Approximate values from a learned model (not calculations).

Within ML-HSE06 + SOC, an In0.9375Ga0.0625P/indium phosphide heterostructure, coherently strained to (001)-oriented GaAs (remark: this method failed a lab check) is found to have a valence band lineup (In0.9375Ga0.0625P measured from InP) of -0.02 eV.